ML-r²SCAN+rVV10 gives the As<sub>5</sub>Sn<sub>8</sub>Te(100) surface (space group I-4) a specific surface energy of 0.46 J/m2.

ML-DFT-r2SCAN predicts that intermetallic Ti<sub>6</sub>Mo<sub>5</sub>Zn (space group Immm) has a Drude plasma frequency of 4.62 eV.

ML-DFT-r2SCAN gives cobalt lutetium sulfide (CoLuS<sub>3</sub>) (space group P2<sub>1</sub>/m) a hole mass of 1.01 m_0.

ML-HSE06 + spin-orbit coupling predicts that the In<sub>x</sub>Ga<sub>1−x</sub>As (x = 0.75)/GaAs<sub>1−x</sub>Sb<sub>x</sub> (x = 0.9375) heterojunction (substrate: GaAs(001)) (remark: this method failed a lab check) has a band offset CBM(GaAs<sub>0.0625</sub>Sb<sub>0.9375</sub>) − CBM(In<sub>0.75</sub>Ga<sub>0.25</sub>As) of 0.70 eV.

ML-DFT-r2SCAN predicts that Mn5Cu (space group Cmmm) has a Drude plasma frequency of 3.71 eV.

ML-DFT-r2SCAN predicts that sodium beryllium vanadium fluoride (Na<sub>3</sub>BeV<sub>3</sub>F<sub>20</sub>) (space group P3m1) has a static relative permittivity of 5.71.

ML-DFT-r2SCAN gives Ni<sub>57</sub>Ir<sub>43</sub> glass (remark: a learned potential made the glass; the modulus is about 15% above a fully relaxed glass's) a Young's modulus of elasticity of 157 GPa.

ML-RPBE gives the intermetallic Zn<sub>18</sub>InSn(101) surface (space group C2/m) a hydrogen adsorption energy calculated with the RPBE functional of 0.38 eV.

ML-r²SCAN+rVV10 predicts that 46TiO<sub>2</sub>·29.9ZrO<sub>2</sub>·17.1SiO<sub>2</sub>·7Lu<sub>2</sub>O<sub>3</sub> glass (remark: a learned potential made the glass) has a Young's modulus of elasticity of 114 GPa.

ML-r²SCAN+rVV10 with HSE06 band edges gives Rh(100)/single-layer MoSSe (Se side down) (remark: this method failed a lab check) an n-SBH of 1.04 eV.

ML-DFT-r2SCAN predicts that intermetallic CaGa<sub>10</sub>PdAu<sub>2</sub> (space group C2/m) (remark: without LO-TO splitting) has an ω<sub>max</sub>(Γ) of 236 1/cm.

ML-DFT-r2SCAN gives Ti8NbLa2 (space group C2/m) a Drude plasma frequency of 1.86 eV.

an ML model of a dielectric-dependent hybrid + spin-orbit coupling gives the K<sub>x</sub>Ag<sub>1−x</sub>NbO<sub>3</sub> (x = 0.5)/KTaO<sub>3</sub> heterojunction (substrate: CaTiO<sub>3</sub>(001)) (remark: this method failed a lab check) a band offset CBM(KTaO<sub>3</sub>) − CBM(K<sub>0.5</sub>Ag<sub>0.5</sub>NbO<sub>3</sub>) of 0.58 eV.

ML-r²SCAN+rVV10 gives cesium copper gold sulfide (CsCu<sub>2</sub>AuS<sub>2</sub>) (space group C2/m) a hole mass of 0.64 m_0.

ML-DD-RSH-CAM gives Rb on Zn's site in RbZn4P3 (space group P4/mmm) (remark: further charges may be stable) an E(0/+) - E<sub>VBM</sub> of 0.29 eV.

ML-r²SCAN+rVV10 with HSE06 band edges predicts that a cubic AlP(111)A/orthorhombic OsP<sub>2</sub>(010) junction has a band offset VBM(AlP) − VBM(OsP<sub>2</sub>) of -0.40 eV.